- Sb3NbCuAs4 in P2/c: ML-DFT-r2SCAN estimated energy gap 0.0 eV
- film of Fe3Pt on c-BN (001): ML-r²SCAN with HSE06 band edges (remark: this method failed a lab check) barrier height ΦBn 3.4 eV
- RhN in F-43m, (111) surface: ML-DFT-r2SCAN DFT-r2SCAN adsorption energy of atomic fluorine -0.4 eV
- ordered NbW0.8Mo0.2 in P4/mmm, (110) surface: ML-DFT-r2SCAN WF 4.6 eV
- Ba2ZnCoO2S2 in P3m1: ML-DFT-r2SCAN estimated energy gap 1.4 eV
- solid solution of boron in gold at a temperature of 900 K: ML-DFT-r2SCAN Gibbs energy of GB segregation -0.2 eV
- Er(OH)Se in Pnnm, (301) surface, from the bulk band edges: ML-DFT-HSE06 (remark: 4f levels left out) ionization energy 5.6 eV
- Zr2VRe3 in P63/mmc: ML-DFT-r2SCAN formation energy per atom -0.4 eV per atom
- Sr4ScHO5 in R-3m: ML-DFT-r2SCAN ε(0) 17
- BeAl2ThN4 in I-42m: ML-DFT-r2SCAN bulk modulus B 176 GPa
- CoRu3 in P-6m2: ML-DFT-HSE06 estimated energy gap 0.0 eV
- Mg17GeTe9Se10 in C2/m: ML-DFT-HSE06 estimated energy gap 0.7 eV
- junction between BaTiO3 and PbHfO3 grown on SrHfO3(001): an ML model of a dielectric-dependent hybrid + spin-orbit coupling (remark: this method failed a lab check) ΔEv (BaTiO3 relative to PbHfO3) -0.4 eV
- ordered LiTa0.25Nb0.75Se3 in R3, lithium vacancy hopping, ion charge: 1, path: the easiest: ML-HSE06 on a learned potential's paths migration energy 0.6 eV
- Bi8Ti4O21 in C2: ML-DFT-r2SCAN electron effective mass m* 4 mₑ
- Pt5Se8 in F-43m: ML-DFT-r2SCAN G 24 GPa